To the reader: each result here is what a machine-learned model estimates the named functional would give, not a calculation or measurement. Some random noise has been added.

At the estimated HSE06 level, the pair binding strength (energy by which the neutral pair lies below its separate neutral constituents) for a defect pair in SiGe, ordered as zinc blende (the real alloy is random) with Na substituting for Si next to the Re_Si substitutional defect is 0.8 eV.
We report the estimated HSE06 pair binding energy (energy of the isolated neutral defects minus that of the neutral pair) for a complex of a single Pd interstitial and an empty Hf lattice site at nearest-neighbour separation in HfO2 (Pca21) as 9.4 eV.
The estimated HSE06 result for the binding energy (energy released when two neutral defects form a neutral pair) of a pair of adjacent defects in quartz-type GeO2 comprising a single Ge vacancy and the Bi-on-Ge substitution is 6.33 eV.
Q: What is the estimated HSE06 neutral complex binding energy for one Ru atom in place of a host Al atom and Mo at a site normally held by Al side by side in α-Al2O3? A: 2.20 eV.
The incremental interstitial binding energy that estimated HSE06 assigns to a dopant-vacancy complex of composition BiV in Si (Fd-3m) after capturing the Nb interstitial (remark: all defects neutral) is 2.6 eV.
For a single Ta atom replacing Si adjacent to a single Cr interstitial in SiC (P63mc), the estimated HSE06 binding energy (neutral pair relative to its separate neutral parts, positive if bound) is 1.1 eV.
The estimated r2SCAN prediction for the relaxed work of separation of the In(101)/LiNbO3(11-20) (lithium niobate structure) boundary decorated with 13.5 atoms of H per square nanometre (remark: not checked against measurements) is 0.1 J/m².
The binding energy (energy released when two neutral defects form a neutral pair) that estimated HSE06 assigns to one Pd atom in place of a host Ge atom and the Br-on-O substitution in adjacent positions in the quartz-type GeO2 lattice is 5.2 eV.
The estimated HSE06 result for the pairwise binding energy of Te at a site normally held by As with substitutional Sn on the B site as its nearest neighbour in zinc-blende BAs (remark: all defects neutral) is about 0.3 eV.
Question: For MgO(110) (rock salt structure) covered first with an amount of Cl equivalent to 1/4 ML and then with Pb(111) (remark: not checked against measurements), what is the relaxed separation work (lower of the values for leaving the impurity on the film or on the substrate) in estimated r2SCAN? Answer: 0.8 J/m2.
At the estimated HSE06 level, the pairing energy (isolated neutral defects minus neutral pair, positive if bound) for the V_N defect adjacent to a single Br atom replacing N in Si3N4 (P63/m) is 2.4 eV.
Estimated r2SCAN | the Cr(110)/baddeleyite-type HfO2(111) interface after the addition of Mg at an areal density of 8.2 nm^-2 (remark: not checked against measurements) | relaxed film-substrate work of separation | 1.1 J/m2
Checked the estimated r2SCAN separation energy per unit area (after relaxation, impurity kept on the side that minimizes the energy) for Sb(0001) on CuAl2-type Ta2Si(101) with N at a dose of 1.2e15 cm^-2 where the two meet (remark: not checked against measurements) and got 0.1 J/m2.
For the pair binding strength (energy by which the neutral pair lies below its separate neutral constituents) of zinc-blende ZnSe containing substitutional Li on the Zn site and the Ta-on-Zn substitution as nearest neighbours, estimated HSE06 yields 2.9 eV.
This section concerns the first-neighbour pair formed by the O vacancy and Co at an interstitial site in GeO2 (P3121), whose binding energy (separated minus paired, all defects neutral) in estimated HSE06 is about 1.90 eV.
System: one Mn atom in an interstitial position at the buried interface of HfGe-covered Si(111) (remark: an idealized interface); functional: estimated r2SCAN; bulk-to-interface segregation energy: -2.9 eV.
Within estimated HSE06, the defect binding energy (pair and separate parts all uncharged, positive means bound) for the first-neighbour pair formed by an empty O lattice site and Mn on the In sublattice in crystalline InGaZnO4, with Ga and Zn ordered in rows comes to about -0.3 eV.
